# Machine-learning estimates for materials that may not exist

Within ML-DFT (r2SCAN), non-crystalline Ge₁₇In₅Te₇₈ (remark: a learned potential made the glass) is found to have a static dielectric constant of 30.
non-crystalline Si₀.₅₃Al₀.₄₁Ti₀.₀₆O₁.₇₉₅ was studied in ML-r2SCAN with HSE06's shift (remark: a learned potential made the glass; this method failed a lab check), where its estimated optical gap E_opt from Tauc extrapolation equals 4.5 eV.
N₂H₈MgF₄ [P2₁/c, no. 14] was studied in ML-r2SCAN+rVV10, where its hole effective mass equals 8 m_0.
BeCuCsTe₂ [Pbcm, no. 57] was studied in ML-r2SCAN+rVV10, where its estimated E_g equals 1.7 eV.
Hf3NbSi4AsP3 [P4/nmm] was studied in ML-DFT-PBEsol, where its compression modulus equals 149 GPa.
Within ML-HSEsol, Pt₄PdMo₂Se₄S₅ [Cc, no. 9] is found to have an ε(0) of 12.
Within ML-r2SCAN with HSE06's shift, amorphous Sb19Al11Te39S31 (remark: a learned potential made the glass; this method failed a lab check) is found to have an estimated optical gap E_opt from Tauc extrapolation of 0.8 eV.
β-Al0.25In0.25Ga1.5O3/β-Al0.75Ga1.25O3 on β-Al1.5In0.5O3(−201) was studied in an ML model of a dielectric-dependent hybrid + SOC (remark: this method failed a lab check), where its E_v(β-Al₀.₂₅In₀.₂₅Ga₁.₅O₃) - E_v(β-Al₀.₇₅Ga₁.₂₅O₃) equals 0.2 eV.
Within ML-DFT-PBEsol, V₄Cu₃S₈ [Cm, no. 8] is found to have an electrical resistivity at 300 K of 203 μΩ-cm.
Within ML-DFT (r2SCAN), a largely disordered ZnTl/alumina stack (remark: a learned potential made the glass; this method failed a lab check) is found to have an effective work function of 3.8 eV.
In on Zn's site in Zn2Ge2As3P [C2] was studied in ML-r2SCAN with HSE06 band edges (remark: further charges may be stable), where its trap level E_t − E_v (0/+1) equals 1.3 eV.
Within ML-hybrid DFT (HSE06), S on F's site in BaSb2F12 [P-1] (remark: further charges may be stable) is found to have a trap level E_t − E_v (0/+1) of 3.8 eV.